Estimates, from a fitted model

compound | ML-estimated formation enthalpy [eV/atom]
ZrRu₃ = -0.30
Au₂Si = -0.05
BaIn₂Si₃O₁₀ = -2.8
GeAl5 = -0.02
Zr₀.₃Hf₀.₇N₀.₉₄ = -2.0
FIN = -0.20
FeH₂SeO₅ = -1.1
Zr₂Ge = -0.8